Estimates, from a fitted model

Columns: ML-estimated melting point [kelvin]; ML-estimated thermal conductivity λ [W/(m K)]; ML-estimated formation enthalpy [eV/atom]; ML-estimated volume per atom V₀ [Å³]; ML-estimated characteristic Debye temperature [kelvin]
Ca0.43Sr0.57F2 = 1560 4.14 -4.23 15.06 412
K3LaPBr9 = 776 0.442 -1.63 33.8 141
Ag0.6Cu2.4PS4 = 1079 0.91 -0.36 18.29 308
I3OV = 632 0.73 -0.93 30.7 133
LiBe2IO5 = 1112 2.11 -1.95 11.34 430
Ce0.76La0.24O1.8 = 2625 5.5 -3.80 14.30 426
Sr5Hf4O13 (I4/mmm, #139) = 2814 3.67 -3.66 14.11 480
Rb1.36Cs0.64TeBr6 (Fm-3m, #225) = 938 0.409 -1.17 35.6 125